Values estimated by a neural network

Ge2Bi2B2S7O [P-1, No. 2], evaluated at temperature T = 300 K / ML-r2SCAN+rVV10 / isotopically pure lattice thermal conductivity 1.6 W/(m K)
BaCdTeS [Cmcm, No. 63], evaluated at temperature T = 300 K / ML-DFT (r2SCAN) / isotopically pure lattice thermal conductivity 0.9 W/(m K)